Estimates for ideal, clean interfaces

Crystal  Theory  Remark  Work of separation [J/m²]
film of TmMg(110) on Co2Al9(001)  ML-r²SCAN+rVV10  -  2.79
film of CoCr2O4(110) on SiO2(001) [P41212]  ML-r²SCAN+rVV10  -  1.93
TiN(001)/IrO2(110)  ML-r²SCAN+rVV10  this method has passed no lab check, and failed one on pairs that react  3.13
Nb(110)/HfSi(111)  ML-r²SCAN+rVV10  this method has passed no lab check, and failed one on pairs that react  3.65
Pm-3m YB6(110) on Fm-3m ZrO2(110)  ML-r²SCAN+rVV10  this method failed a lab check: work of separation  1.59
R-3m Bi4Se3(0001) on P63/mmc Nb2AlC(0001)  ML-r²SCAN+rVV10  -  2.96
film of MoP(10-11) on AgGaSe2(103)  ML-r²SCAN+rVV10  this method failed a lab check: work of separation  1.64
Be(0001) on TaN(11−20) (ε-TaN structure)  ML-r²SCAN+rVV10  this method has passed no lab check, and failed one on pairs that react  1.95
film of CuTe(001) on NiAs(10-10)  ML-r²SCAN+rVV10  -  0.38
film of tetragonal YSi2(001) on ThRh3(110)  ML-r²SCAN+rVV10  -  4.8
film of PtSn2(111) on Ni2In3(0001)  ML-r²SCAN+rVV10  -  2.19
film of YCu5(10-10) on TaIr3(100)  ML-r²SCAN+rVV10  -  4.44
film of Sn(110) on CuBSe2(101)  ML-r²SCAN+rVV10  this method failed a lab check: work of separation  1.06
film of YGe3(010) on AuSn(10-10)  ML-r²SCAN+rVV10  -  1.84
film of Nb3S4(11-20) on cubic C(111)  ML-r²SCAN+rVV10  this method failed a lab check: work of separation  2.38
film of TaSi2(10-10) on CoB(210)  ML-r²SCAN+rVV10  -  3.57
film of ZrSi2(001) on BaAg5(11-21)  ML-r²SCAN+rVV10  -  1.75
R32 Ni3S2(01-12) on R32 Ni3Se2(11-20)  ML-r²SCAN+rVV10  -  2.89
film of TiPtSn(100) on Ge(100)  ML-r²SCAN+rVV10  -  2.09
film of Pt2Ge(11-21) on RuP2(010)  ML-r²SCAN+rVV10  this method failed a lab check: work of separation  2.76
film of K(100) on Hf2Te(001)  ML-r²SCAN+rVV10  -  0.47
P63mc MoN(11-20) on Pbam Ca2SnO4(010)  ML-r²SCAN+rVV10  this method failed a lab check: work of separation  2.2
film of Ge2As2Te5(0001) on BeS(110)  ML-r²SCAN+rVV10  -  0.27
P63/mmc Os(0001) on F-43m ZnS(110)  ML-r²SCAN+rVV10  this method failed a lab check: work of separation  1.65
film of hexagonal NbN(10-11) on ZrRu(111)  ML-r²SCAN+rVV10  -  4.29
film of ScPt(110) on Ca3WO6(010)  ML-r²SCAN+rVV10  this method failed a lab check: work of separation  1.87
film of V2GaC(10-10) on Ru2Si(010)  ML-r²SCAN+rVV10  -  2.74
film of Pd(111) on Mo3Ga(110)  ML-r²SCAN+rVV10  -  4.74
film of MgAl2O4(100) on Co3O4(100)  ML-r²SCAN+rVV10  -  5.03
Cmcm NbB(010) on P4/mbm KAlF4(001)  ML-r²SCAN+rVV10  this method failed a lab check: work of separation  0.15
film of 1T'-MoTe2(001) on MoP(10-10)  ML-r²SCAN+rVV10  -  0.56
film of Bi2O2Se(103) on AgCuS(010)  ML-r²SCAN+rVV10  -  0.5